Surrogate-model predictions

Within ML-predicted HSE06, a Be_Hf-C_O pair in baddeleyite-type HfO2 (remark: shallow levels aren't counted) is found to have a (2+/0) CTL above the VBM of 3.51 eV. Within ML-estimated HSE06, a Ge_Al-Fe_i pair in AlN (remark: shallow levels aren't counted) is found to have a (+/−) CTL above the VBM of 4.42 eV. Within ML-HSE06, a Hf_Si-Sb_Si pair in alpha-quartz SiO2 [P3221] (remark: shallow levels aren't counted) is found to have a (+/−) CTL above the VBM of 4.53 eV. Within estimated HSE06, a Si_i-Si_i pair in Si (remark: shallow levels aren't counted) is found to have a (+/0) CTL above the VBM of 0.37 eV.